Estimates, from a fitted model

# ML-estimated bandgap [eV]; ML-estimated formation enthalpy [eV/atom]
Li0.92K0.08InO2: 4.1 -2.0
AlAg9Se6: 0.9 -0.28
Sr2Ga0.75Fe0.25NbO6: 2.6 -3.0
R-3m K0.992Pr1.096Gd0.027La0.003S2: 3.3 -2.1
Ni2.91Co0.09Cl5: 3.0 -1.0
Na6PS5Cl: 3.4 -1.3
LaBe3P3: 0.45 -0.8
P21/c Sr2EuPtO5: 1.9 -2.6
Yb0.9Er0.1ClO: 4.9 -3.4
AgBi(PTe3)2: 0.70 -0.08
CdZn4O4S (Imm2, no. 44): 2.6 -1.5
Al2NiS4: 1.5 -1.1
NiC4S4O: 2.1 -0.01
LiY0.59Lu0.41F4: 10.9 -4.1
I2.75PBr0.25: 2.4 -0.15
Tb0.16Sm1.84CuO4: 1.7 -3.0
P212121 Te3N2: 1.1 0.44
MgTeO4: 3.9 -1.9
Ia-3 Si0.97C0.03: 0.55 0.02
Ba3Er2CdP4Se17: 2.2 -1.1
Be4SiC2O10: 7.7 -2.5
Tm2Ge2Se7: 1.6 -1.1
BaScAgS3: 2.2 -1.8
Cu2ZnSn0.2Ge0.8S4 (I-4, no. 82): 2.0 -0.59